Compound  Symmetry  Case  Functional  Result
CsIn5S8  C2/m  Cs–In exchange defect, charge: 0  ML-r2SCAN+rVV10  antisite pair formation energy (nearby sites) 3.02 eV
monolayer PdS2 on NiSi2(111)  -  -  ML-r2SCAN+rVV10  unrelaxed separation energy per unit area 1.06 J m⁻²
Sr2Pd2ZnO  Ibam  -  ML-DFT-r2SCAN  plasma frequency 3.02 eV
HfTiMg2  I4/mmm  -  ML-DFT-r2SCAN  B0 66 GPa